Machine-learning estimates for possibly hypothetical materials (not calculations).

compound & symmetry & system & method & remark & result \\
\hline
Al$_{2}$CuPd$_{2}$NiTi$_{2}$ & P$\bar{4}$m2 & - & ML-r2SCAN & - & bulk modulus B 169 GPa \\
amorphous Al–Ga–S (54 at.% Al, 16 at.% Ga and 30 at.% S) & - & - & ML-r²SCAN with HSE06's shift & a learned potential made the glass; this method failed a lab check & predicted Tauc optical gap 1.86 eV \\
MgLi$_{6}$Se$_{4}$ & P$\bar{4}$2m & Li vacancy hopping, ion charge: 1, path: the easiest & ML-HSE06 on a learned potential's paths & - & migration energy barrier 0.41 eV \\
amorphous As–P–Te (53 at.% As, 7 at.% P and 40 at.% Te) & - & - & ML-r²SCAN+rVV10 & a learned potential made the glass & formation energy relative to the pure elements 0.14 eV per atom \\
SrMg$_{3}$C$_{4}$O$_{12}$ & R32 & - & ML-r2SCAN & - & effective hole mass 8.4 m_0 \\
tetragonal RbAlF$_{4}$(100)/rhombohedral LaAlO$_{3}$(10$\bar{1}$4) & - & - & ML-r²SCAN+rVV10 & this method failed a lab check & ideal work of separation 1.18 J m-2 \\
Ag23Hg(VO4)7(SO4) & P1 & - & ML-HSE06 & - & predicted E$_{gap}$ 1.75 eV \\
SrZr$_{0.5}$Ti$_{0.5}$O$_{3}$/KTaO$_{3}$, pseudomorphic on Ba$_{0.5}$Sr$_{0.5}$Sn$_{0.25}$Ge$_{0.75}$O$_{3}$(001) & - & - & an ML model of a dielectric-dependent hybrid+SOC & this method failed a lab check & ΔE$_{c}$ (KTaO$_{3}$ relative to SrZr$_{0.5}$Ti$_{0.5}$O$_{3}$) -0.86 eV \\